Learned estimates of DFT results for materials that may not exist.

We ran ML-PBEsol on a (010)-oriented orthorhombic Ca2Cu2Sn surface (space group Cmmm) and found that its work function is 3.99 eV.

When the (Fe_Co + Co_Fe) defect complex in orthorhombic VFe14Co (space group Cmmm) (charge: 0) is calculated with ML-r2SCAN, the energy to exchange two nearby atoms is -0.13 eV.